Al3Sc5O12 (Ia-3d, No. 230) by ML-r²SCAN, without spin-orbit coupling, over all directions => electron band mass 1.07 m₀